FePt5 in P4/mmm, (103) surface by ML-r2SCAN meta-GGA => E_ad of H using r²SCAN -0.62 eV
crystalline Al3Zn on amorphous Al2O3 with 7 O/nm² between them by ML-r2SCAN meta-GGA (remark: a learned potential made the glass; this method failed a lab check) => EWF 3.53 eV
Al with Ir in solid solution (800 K) by ML-r2SCAN meta-GGA => ΔG_seg (bulk → GB) -0.62 eV
amorphous Ga35Si7Te58 by ML-r²SCAN+rVV10 (remark: a learned potential made the glass) => ΔE_f -0.23 eV atom⁻¹
HfSe2(0001) deposited on SrO(100) by ML-r²SCAN+rVV10 with HSE06 band edges => valence band offset (HfSe2 relative to SrO) 0.01 eV
Ir(111) bonded to WO3(−101) by ML-r²SCAN+rVV10 with HSE06 band edges => n-type Schottky barrier 0.08 eV
ordered Cs2Te1.5S1.5 in P1, at a temperature of 300 K by ML-r²SCAN+rVV10 => monoisotopic lattice thermal conductivity 0.42 W/m·K
Cd(0001) bonded to LiF(001) by ML-r²SCAN+rVV10 with HSE06 band edges => n-type Schottky barrier 5.93 eV
a-Zr0.6La0.33Si0.07 by ML-r2SCAN meta-GGA (remark: a learned potential made the glass) => ΔE_f 0.01 eV atom⁻¹
CuBeGaSe3 in Cm, Fe_Ga by ML-r²SCAN with HSE06 band edges (remark: further charges may be stable) => acceptor ionization energy (0/−1) 0.64 eV
V(110) on NaTaO3(120) (orthorhombic perovskite structure) by ML-r²SCAN+rVV10 with HSE06 band edges => n-type Schottky barrier -0.04 eV
LiRaScTe3 in P2_1/m by ML-r²SCAN+rVV10 => hole effective mass m_p* 0.57 m0
Ti3Si2O(AsO4)6 in P-31c, at a temperature of 300 K by ML-r2SCAN meta-GGA => monoisotopic lattice thermal conductivity 2.37 W/m·K
AlSnNbO6 in P222 by ML-r2SCAN meta-GGA => clamped-ion permittivity ε_∞ computed with the r2SCAN functional 4.52
melt-quenched amorphous As0.62Te0.35Se0.03 by ML-HSE06 hybrid DFT (remark: a learned potential made the glass) => estimated bandgap without tail states 1.43 eV
Sc6Ga2CO in Pm by ML-r2SCAN meta-GGA => estimated E_g 0.00 eV
AlWO4(20-1) deposited on BAs(110) by ML-r²SCAN+rVV10 with HSE06 band edges => valence band offset (AlWO4 relative to BAs) -1.52 eV
Ba4FeSbO8 in P21/c, (100) surface by ML-r²SCAN+U => valence band maximum below the vacuum level 3.15 eV
Na8Os3Au2O23 in P2_1 by ML-r2SCAN meta-GGA => conduction-band effective mass 15.3 m0
PdSc/a-Al2O3, with 2 O/nm² at the interface by ML-r2SCAN meta-GGA (remark: a learned potential made the glass) => ideal work of separation with unrelaxed surfaces 3.27 J m-2
AuNi3Ag2 in Cmmm, (010) surface by ML-r2SCAN meta-GGA => E_vac − E_F 4.54 eV
ordered AgIn0.5Ga0.5S2 in I-4 by ML-r2SCAN meta-GGA => mean κ_lat at 300 K with no phonon–isotope scattering (r2SCAN phonon BTE) 0.81 W/m·K
Pt31GeS32 in Imm2, S vacancy, in the growth that favours it most by ML-r²SCAN with HSE06 band edges (remark: further charges may be stable) => defect formation enthalpy with the Fermi energy at midgap 2.22 eV
Sr3Ca3ZrPd2 in C2/m by ML-r2SCAN meta-GGA => estimated E_g 0.00 eV
SrBe3NOF9 in Cc by ML-HSE06 hybrid DFT => estimated E_g 4.72 eV
TiSi2Ni7Rh3 in P1, (100) surface by ML-RPBE => E_ads(O) from RPBE -0.60 eV
Sr3Zr6CCl20(0001) surface in R-3 by ML-RPBE => E_ads(N) from RPBE 1.00 eV
NaMgBaBeLaSe5 in Pm by ML-r2SCAN meta-GGA => B_0 45.3 GPa
monolayer PtS2 on Sc(0001) by ML-r²SCAN+rVV10 with HSE06 band edges (remark: this method failed a lab check) => n-type Schottky barrier 1.75 eV
In in I4_1/amd, dilute limit of Mn doping by ML-r2SCAN meta-GGA => solution energy relative to the elemental solute 0.47 eV
SiO2/HfO2 (amorphous, oxide dipole layer with Dy/Lu = 75/25) by ML-r2SCAN meta-GGA (remark: a learned potential made the glass; this method failed a lab check; the HfO2 is largely crystalline) => ΔV_T -0.346 V
HfRu/Ga2AsSb(001) Schottky junction by ML-r2SCAN meta-GGA => interfacial energy 0.97 J m-2